Properties predicted by machine learning.

When amorphous Fe63In28La9 is calculated with ML-DFT (r2SCAN) (remark: a learned potential made the glass), the density is 7.5 g/cm³.

When melt-quenched amorphous In-Te-Se-Ge (34 at.% Te, 30 at.% Se and 2 at.% Ge, balance In) is calculated with ML-r2SCAN+rVV10 (remark: a learned potential made the glass), the density is 5.6 g/cm³.

When melt-quenched amorphous aluminum magnesium boron oxide (Al0.7Mg0.21B0.09O1.395) is calculated with ML-r2SCAN+rVV10 (remark: a learned potential made the glass), the density is 3.0 g/cm³.

When amorphous Ta87Ti7Nb6 oxide is calculated with ML-r2SCAN+rVV10 (remark: a learned potential made the glass), the density is 7.1 g/cm³.

We ran ML-r2SCAN+rVV10 on melt-quenched amorphous hafnium titanium boron oxide (Hf0.66Ti0.23B0.11O1.945) (remark: a learned potential made the glass) and found that its density is 7.7 g/cm³.

We ran ML-DFT (r2SCAN) on a-K-Fe-P-Si (20 at.% Fe, 16 at.% P and 8 at.% Si, balance K) (remark: a learned potential made the glass) and found that its density is 3.0 g/cm³.

When amorphous Sb35Zn29Se21In15 oxide is calculated with ML-r2SCAN+rVV10 (remark: a learned potential made the glass), the density is 5.7 g/cm³.

We ran ML-DFT (r2SCAN) on a-Co-Fe-Sn (31 at.% Fe and 22 at.% Sn, balance Co) (remark: a learned potential made the glass) and found that its density is 8.4 g/cm³.

We ran ML-r2SCAN+rVV10 on melt-quenched amorphous silicon aluminum hafnium oxide (Si0.45Al0.44Hf0.11O1.78) (remark: a learned potential made the glass) and found that its density is 3.4 g/cm³.

When melt-quenched amorphous Ga29Y13O47.5N10.4 is calculated with ML-r2SCAN+rVV10 (remark: a learned potential made the glass), the density is 5.2 g/cm³.

When melt-quenched amorphous zinc silicon tin indium oxide (Zn0.47Si0.21Sn0.16In0.16O1.45) is calculated with ML-r2SCAN+rVV10 (remark: a learned potential made the glass), the density is 5.3 g/cm³.

When amorphous 41.8Sc2O3·58.2TiO2 is calculated with ML-r2SCAN+rVV10 (remark: a learned potential made the glass), the density is 3.9 g/cm³.

When amorphous Ni90Y10 oxynitride with 37% N is calculated with ML-r2SCAN+rVV10 (remark: a learned potential made the glass), the density is 5.8 g/cm³.

We ran ML-DFT (r2SCAN) on amorphous Fe37Co19Ga24La20 (remark: a learned potential made the glass) and found that its density is 7.2 g/cm³.

We ran ML-r2SCAN+rVV10 on melt-quenched amorphous Si-La-Zr-O (cation ratio Si:La:Zr = 90:6:4) (remark: a learned potential made the glass) and found that its density is 2.6 g/cm³.

We ran ML-r2SCAN+rVV10 on melt-quenched amorphous Si-Ge-Al-O (cation ratio Si:Ge:Al = 85:11:4) (remark: a learned potential made the glass) and found that its density is 2.4 g/cm³.